GeSb2Te4(0001) on Bi2GeTe4(0001) by ML-r2SCAN+rVV10 with HSE06 band edges → band offset VBM(film) − VBM(substrate) 0.46 eV
Cmc21 HfGeTe4(010) on Fm-3m Ar(100) by ML-r2SCAN+rVV10 with HSE06 band edges → band offset VBM(film) − VBM(substrate) 6.24 eV
Rb2HgO2(001) on K2HgO2(001) by ML-r2SCAN+rVV10 with HSE06 band edges → band offset VBM(film) − VBM(substrate) 0.13 eV
HgCdTe2(001) [zincblende (100)] on Ba2Bi2O5(10-1) by ML-r2SCAN+rVV10 with HSE06 band edges → band offset VBM(film) − VBM(substrate) 0.98 eV
Ag3PO4(110) on Xe(110) by ML-r2SCAN+rVV10 with HSE06 band edges → band offset VBM(film) − VBM(substrate) 2.44 eV
P-4m2 InGaP2(100) [zincblende (110)] on F-43m BP(110) by ML-r2SCAN+rVV10 with HSE06 band edges → band offset VBM(film) − VBM(substrate) -0.28 eV
P4/nmm WO3(001) on P63/m Si3N4(10-10) by ML-r2SCAN+rVV10 with HSE06 band edges → band offset VBM(film) − VBM(substrate) -1.42 eV
Fm-3m LiBr(100) on Pnma GeSe(100) by ML-r2SCAN+rVV10 with HSE06 band edges → band offset VBM(film) − VBM(substrate) -2.11 eV